A fitted model's guesses for known or invented materials:

Task: estimate the ML-r²SCAN result for W2CuO7(100) (C2/c, No. 15) (from the bulk band edges).
Answer: ionization potential (IP) 7.64 eV

Q: What does ML-r²SCAN give for Ga6La2Ba (P6/mmm, No. 191)?
A: The bulk modulus B0 is 61 GPa.

Q: What does ML-r2SCAN+rVV10 give for aluminum calcium hafnium oxide glass (Ca/(Al+Ca+Hf) = 0.33, Hf/(Al+Ca+Hf) = 0.3) (remark: a learned potential made the glass)?
A: The mass density is 5.15 g/cm^3.

Task: estimate the ML model of a learned potential result for amorphous Te37Sb24As12Se27.
Answer: mass density 5.44 g/cm^3